Ca9NdIn3Sb in R-3; ML-r2SCAN; reflectance (λ = 550 nm) 51.7 %
intermetallic Li3Mg3Zn7Ag10 in No. 156; ML-r2SCAN; reflectance (λ = 550 nm) 76.7 %
Ca9Mg7Ag2Pd10Rh3 in P2/m; ML-r2SCAN; transverse elastic wave velocity v_t 2.25 km s⁻¹
manganese tin germanide (Mn4SnGe) in No. 97; ML-r2SCAN; Re(ε) at 633 nm 1.3
Cs5SiAs3 in No. 14; ML-r2SCAN; valence-band separation E_v1 − E_v2 0.001 eV
Zn3Au12In in P4/mmm; ML-r2SCAN; total DOS at the Fermi energy 0.301 per eV per atom
Ag6SiO4(MoO4) in No. 141, at 300 K; ML-r2SCAN; median speed of heat-carrying phonons 1.55 km s⁻¹
Fe(TeSe4)2 in No. 1; ML-r²SCAN+U; VB1–VB2 splitting in the spin channel of the VBM 0.127 eV
Mg11Nb3Al13 in Cmmm; ML-r2SCAN; total DOS at the Fermi energy 0.357 per eV per atom
manganese bismuth arsenide (MnBi2As) in No. 119; ML-r2SCAN; maximum local magnetic moment 4.0 μB
C7H7ClOS in P212121; ML-r²SCAN+rVV10 shifted to the HSE06 gap; Abbe number V_d 25.1
intermetallic YIn in No. 139; ML-r2SCAN; lowest bulk plasmon energy 12.4 eV
ZrTeS in No. 156; ML-r²SCAN+rVV10; average speed of sound 2.23 km s⁻¹
MgTaSiGePt in No. 62; ML-r2SCAN; ρλ along the worst axis 34.3 ×10⁻¹⁶ Ω m²
cobalt niobium oxide (CoNb2O6) in No. 162, at 300 K; ML-r²SCAN+U; volumetric specific heat at constant volume 2.75 MJ/(m³ K)
O3Mg2 in I4/mmm; ML-r2SCAN; V/N 10.02 Å³/atom
intermetallic Y6Rh2Cu in No. 71; ML-r2SCAN; ε″(633 nm) 20.1
Nb2N3F in No. 4; ML-r2SCAN; estimated lowest direct bandgap 1.64 eV
C14H21PIn in No. 4; ML-r²SCAN + spin-orbit coupling; r2SCAN+SOC band gap 3.30 eV
CaZr4(PO4)6 in No. 115; ML-r2SCAN; estimated derivative of the smallest direct gap with respect to ln V -4.95 eV
KCl(110) (rock salt type) covered by Tl(0001); ML-r²SCAN+rVV10 (remark: this method failed a lab check); equilibrium contact angle 115 deg
sodium strontium plutonium fluoride (Na2SrPuF8) in No. 119; ML-r²SCAN shifted to the HSE06 gap; optical constant n at 589 nm 1.48
barium strontium beryllium nitride (BaSrBe4N4) in No. 127; ML-r²SCAN+rVV10; modulus of elasticity in tension 176 GPa
V15SnP64 in C2; ML-r2SCAN; V/N 17.5 Å³/atom
AgAlTe2 in R-3; ML-r²SCAN and HSE06; electronic zero-frequency reflectivity R(0) 0.203
intermetallic Sc3AuGa5 in No. 189; ML-r2SCAN; atomisation energy per atom 4.01 eV atom⁻¹
manganese tantalum oxide (Mn3Ta2O8) in No. 15; ML-r²SCAN+rVV10; valence-band separation E_v1 − E_v2 0.010 eV
vanadium scandium iridium germanide (V2ScIr4Ge3) in No. 115; ML-r2SCAN (remark: probably metallic, and in good metals electrons carry most of the heat); minimum phonon thermal conductivity 0.92 W m⁻¹ K⁻¹
Na3In(PO4)2 in C2/m; ML-r2SCAN; average LO phonon energy 50.2 meV
Sc2PTe in No. 166; ML-r2SCAN; F_vib(100 K) 32.8 meV per atom
hafnium nickel antimonide (Hf3Ni4Sb4) in No. 121; ML-r²SCAN+rVV10 shifted to the HSE06 gap; threshold energy for direct absorption of 1 per micrometer 1.47 eV
Sc2Mn4As3Pd2Rh in Aea2; ML-r2SCAN; small-sphere absorption in water over the 400–700 nm range 14.1 μm²/μm³